# Neural-network predictions for possibly hypothetical materials (not calculations)

Formula  Functional  Remark  Valence-band offset (first layer minus the second layer) [eV]
La0.5Y0.5Al0.75In0.25O3/CaSnO3 on Na0.5Ag0.5SbO3(001)  an ML model of a dielectric-dependent hybrid + SOC  this method failed a lab check  0.59
interface of β-Al1.5In0.25Ga0.25O3 with β-Al0.25In0.25Ga1.5O3, strained to β-Al0.25Ga1.75O3 (−201)  an ML model of a dielectric-dependent hybrid + SOC  this method failed a lab check  -0.31
interface of potassium tantalate with SrSn0.75Hf0.25O3, strained to La0.5Bi0.5ScO3 (001)  an ML model of a dielectric-dependent hybrid + SOC  this method failed a lab check  0.51
interface of calcium zirconate with potassium niobate, strained to PrScO3 (001)  an ML model of a dielectric-dependent hybrid + SOC  this method failed a lab check  -0.59
interface of barium titanate with Bi0.5La0.5YO3, strained to K0.5Ag0.5TaO3 (001)  an ML model of a dielectric-dependent hybrid + SOC  this method failed a lab check  -0.86
interface of β-AlGa0.5In0.5O3 with β-AlGaO3, strained to β-AlGaO3 (−201)  an ML model of a dielectric-dependent hybrid + SOC  this method failed a lab check  0.53
interface of PbHf0.5Zr0.5O3 with Pb0.5Ca0.5SnO3, strained to YIn0.75Lu0.25O3 (001)  an ML model of a dielectric-dependent hybrid + SOC  this method failed a lab check  0.09
interface of silver niobate with calcium zirconate, strained to LaInO3 (001)  an ML model of a dielectric-dependent hybrid + SOC  this method failed a lab check  1.16